Estimated by a model fitted to DFT

ML-estimated r2SCAN+rVV10 predicts that R-3c Ti2O3(0001) on Fd-3m Pd13Te3(111) has an interface separation energy of 2.5 J m-2. ML-estimated r2SCAN+rVV10 gives the Au(111)/ZrSi(001) interface an interface separation energy of 2.7 J m-2. ML-estimated r2SCAN+rVV10 predicts that the WC(10-10)/InS(100) interface (remark: this method failed a lab check: work of separation) has an interface separation energy of 0.7 J m-2. ML-estimated r2SCAN+rVV10 gives Cmcm Hf3AlN(021) on P-421m BaS3(100) (remark: this method failed a lab check: work of separation) an interface separation energy of 3.5 J m-2. ML-estimated r2SCAN+rVV10 predicts that I41/amd MoB(001) on I4/mmm TiH2(101) has an interface separation energy of 3.2 J m-2. ML-estimated r2SCAN+rVV10 gives the ScB2(11-20)/trigonal SiO2(10-10) interface (remark: this method failed a lab check: work of separation) an interface separation energy of 3.3 J m-2. ML-estimated r2SCAN+rVV10 gives the TaB2(10-12)/ScPtSb(100) interface (remark: this method failed a lab check: work of separation) an interface separation energy of 3 J m-2. ML-estimated r2SCAN+rVV10 gives the V5Si3(101)/MgTa2O6(101) interface (remark: this method failed a lab check: work of separation) an interface separation energy of 2 J m-2.